Estimates from a network trained on simulations for materials that may not exist (not first-principles results):

Hf2Ni2GaBi (I-42d, no. 122) | ML-DFT (r2SCAN) | r2SCAN high-frequency relative permittivity 20.7
MoB on diamond(111) | ML-r2SCAN with HSE06 band edges (remark: this method failed a lab check) | Schottky barrier height for electrons 4.47 eV
silicon telluride (Si2Te3) (P1, no. 1) | ML-GW (G₀W₀@r2SCAN) | predicted bandgap 2.69 eV
melt-quenched amorphous Se-Ge-Te (23 at.% Ge and 10 at.% Te, balance Se) | ML-r2SCAN+rVV10 (remark: a learned potential made the glass) | formation energy E_f -0.11 eV atom⁻¹
Mn2Cu9SnAs21 (P2_1/m, no. 11) | ML-GW (G₀W₀@HSE06) | predicted bandgap 0.40 eV
ZnRuNi2 (P4/mmm) | ML-DFT (r2SCAN) | bare plasma frequency ω_pl 5.44 eV
melt-quenched amorphous Te-Sb-Ge-Se (17 at.% Sb, 16 at.% Ge and 14 at.% Se, balance Te) | ML-hybrid DFT (HSE06) (remark: a learned potential made the glass) | predicted band gap excluding tail states 1.36 eV
amorphous Si86C11Ga3 oxide | ML-DFT (r2SCAN) (remark: a learned potential made the glass) | zero-frequency dielectric constant 3.82
HfPbSe3 (P2_1/c, no. 14) | ML-HSE06, on the structure from r2SCAN+rVV10 | optical dielectric constant ε_∞ calculated with HSE06 9.5
Sr4As2Se (Fd-3m, no. 227) | ML-r2SCAN+rVV10 (remark: without LO-TO splitting) | maximum zone-center phonon frequency (no LO-TO splitting) 196 cm⁻¹
Pr2VNbO8 (C2, no. 5) | ML-r2SCAN, quasi-harmonic to first order | r²SCAN orientation-averaged coefficient of linear thermal expansion at room temperature 10.6 ×10⁻⁶ K⁻¹
V4Cr3Ru (Pmmm, no. 47) | ML-DFT (r2SCAN) | formation energy from the elements -0.14 eV atom⁻¹
VP5O15 (P2_1/m, no. 11) | ML-r2SCAN+rVV10 | modulus of elasticity in shear 26.2 GPa
K2Pd3UO6 (Cc, no. 9) | ML-r2SCAN+U and PBEsol+U | static relative permittivity 13.1
MgZnTe2(101) surface (I-42d, no. 122), from the bulk band edges | ML-DFT (r2SCAN) | ionization energy 5.91 eV
Pd5Bi (C2/m), (101) surface | ML-RPBE | workfunction 4.59 eV